The (130) surface of Y2ScN3 [C2/m] was studied in an ML model of the study of adsorption in HSE06+D4 (starting from r2SCAN's structures), where its ΔE_H* (HSE06+D4) equals -0.4 eV.